# Machine-learning estimates for real and hypothetical materials

We ran ML-DFT (r2SCAN) on a C8H16N4S2(21-1) slab (space group P-1) and found that its ionization energy is 5.32 eV. We ran ML-r2SCAN+rVV10 on the (0001) facet of CsScS2 (cesium scandium sulfide) (space group R-3m) and found that its ionization energy is 1.59 eV. We ran ML-DFT (r2SCAN) on a CdSiN2(001) slab (space group P-1) and found that its ionization energy is 4.93 eV. When the (10-10) facet of Cs4MgI6 (cesium magnesium iodide) (space group R-3c) is calculated with ML-r2SCAN+rVV10, the ionization energy is 5.24 eV. When an ordered ZnTe0.2Se0.8(11-20) slab (space group P3m1) is calculated with ML-DFT (r2SCAN), the ionization energy is 5.55 eV. We ran ML-r2SCAN+rVV10 on a BaSb2Bi2O7(0001) slab (space group R32) and found that its ionization energy is 4.85 eV. We ran ML-DFT (r2SCAN) on the (102) facet of NaZn2InTe4 (sodium zinc indium telluride) (space group I-42m) and found that its ionization energy is 5.39 eV. We ran ML-DFT (r2SCAN) on the (100) surface of BaFe2S4 (space group I422) and found that its ionization energy is 5.77 eV. When the (010) facet of RbBiF4 (rubidium bismuth fluoride) (space group Ama2) is calculated with ML-DFT (r2SCAN), the ionization energy is 6.78 eV. When the (110) surface of PoTeSe (space group Cmc21) is calculated with ML-r2SCAN+D3, the ionization energy is 5.18 eV. We ran ML-r2SCAN+rVV10 on the (010) facet of TlCuThTe3 (thallium copper thorium telluride) (space group Cmcm) and found that its ionization energy is 4.34 eV. We ran ML-r2SCAN+rVV10 on the (01-18) surface of TcCl3 (space group R-3m) and found that its ionization energy is 6.35 eV. We ran ML-DFT (r2SCAN) on the (010) facet of Zn4Sr6O15 (zinc strontium oxide) (space group Fmm2) and found that its ionization energy is 3.73 eV. When a KNaZnW4O10(1-10) slab (space group P-1) is calculated with ML-DFT (r2SCAN), the ionization energy is 3.78 eV. We ran ML-DFT (r2SCAN) on the (101) facet of Na2PdSnSe4 (sodium palladium tin selenide) (space group I4/mcm) and found that its ionization energy is 4.94 eV. We ran ML-r2SCAN+rVV10 on a GaSeCl(11-20) slab (space group R3m) and found that its ionization energy is 6.78 eV. We ran ML-r2SCAN+rVV10 on a CdSiAsP(010) slab (space group Cc) and found that its ionization energy is 5.58 eV. We ran ML-DFT (r2SCAN) on the (110) surface of Er3Ag3SnS8 (space group Ibam) (remark: 4f levels left out) and found that its ionization energy is 5.61 eV. When the (110) surface of La2CrO6 (space group P21/c) is calculated with ML-DFT (r2SCAN), the ionization energy is 6.43 eV. We ran ML-DFT (r2SCAN) on an In(SeO3)F(010) slab (space group P21/m) and found that its ionization energy is 7.57 eV. When a Li3CuB3O7(100) slab (space group P-1) is calculated with ML-DFT (r2SCAN), the ionization energy is 5.73 eV. When the (112) facet of Sr2NiTe2 (strontium nickel telluride) (space group Immm) is calculated with ML-DFT (r2SCAN), the ionization energy is 3.40 eV. When the (110) facet of Fr2PdF5 (francium palladium fluoride) (space group P4/mmm) is calculated with ML-r2SCAN+rVV10, the ionization energy is 4.65 eV. When a Si3P4(100) slab (space group P-43m) is calculated with ML-r2SCAN+rVV10, the ionization energy is 5.36 eV. We ran ML-r2SCAN+rVV10 on the (100) facet of Cs2Zn6S7 (cesium zinc sulfide) (space group P42nm) and found that its ionization energy is 5.11 eV. We ran ML-DFT (r2SCAN) on an ordered Ba1.75Sr0.25Sn3O8(31-2) slab (space group Cm) and found that its ionization energy is 5.42 eV. When the (001) surface of FeGaSiO5 (space group Pnma) is calculated with ML-DFT (r2SCAN), the ionization energy is 7.23 eV. We ran ML-r2SCAN+rVV10 on a CuMoP2Te6(001) slab (space group C2) and found that its ionization energy is 4.88 eV. We ran ML-DFT (r2SCAN) on a Ca2UO2(PO4)2(010) slab (space group P-1) and found that its ionization energy is 7.12 eV. When the (11-29) facet of Ca2Ta2CuO8 (calcium tantalum copper oxide) (space group R3) is calculated with ML-r2SCAN+rVV10, the ionization energy is 6.05 eV. When a Ca4In(SH)S5(01-11) slab (space group P3m1) is calculated with ML-DFT (r2SCAN), the ionization energy is 5.28 eV. When an ordered Zr0.5Hf2.5N4(100) slab (space group P4332) is calculated with ML-DFT (r2SCAN), the ionization energy is 4.41 eV.